Y3CoAl3Sn2 (space group P-62m) by ML-r²SCAN → ν 0.205
Cs2Lu6In2Te13 (space group C2) by ML-r2SCAN+rVV10 → ν 0.251
Be3Ga2Zr6O18 (space group P6/mcc) by ML-r²SCAN → ν 0.305
ScPdAu4 (space group C2/m) by ML-r²SCAN → ν 0.380
V6LaSb (space group Pm-3) by ML-r²SCAN → ν 0.315
HoZr12Mn2Ni4P6 (space group P-62m) by ML-r²SCAN → ν 0.269
Au6IrNiAg2 (space group R3) by ML-r²SCAN → ν 0.404
Ti6O2N (space group Pnnm) by ML-r²SCAN → ν 0.230
Y4Ti3Ga4RuRh2 (space group P-3m1) by ML-r²SCAN → ν 0.320
Nb6RhSn (space group Pm-3) by ML-r²SCAN → ν 0.321
BaRhAl4Mn2 (space group P4/mmm) by ML-r²SCAN → ν 0.201
K2CaBN2Cl (space group Pnma) by ML-r²SCAN → ν 0.332